| Crystal | Symmetry | System | Theory | Remark | Transition level above valence band (+1/0) [eV] |
|---|---|---|---|---|---|
| tin(IV) selenide | P-3m1 | In-for-Sn substitution | ML-r2SCAN+rVV10 with HSE06 band edges | further charges may be stable | 0.31 |
| BaY2Si2O7F2 | P-1 | Zr-for-Y substitution | ML-r2SCAN with HSE06 band edges | further charges may be stable | 5.10 |
| Mg2CdSe2S | Cmc21 | Sn-for-Cd substitution | ML-DFT-HSE06 | further charges may be stable | 1.66 |
| Sr3(BO3)As | P63/mmc | O vacancy defect | ML-DD-RSH-CAM | further charges may be stable | 1.44 |